A fitted model's guesses for known or invented materials (not first-principles results):

compound & symmetry & functional & stiffness coefficient c$_{33}$ [GPa] \\
\hline
FNiZn2 & P21/m & ML-DFT (r2SCAN) & 110 \\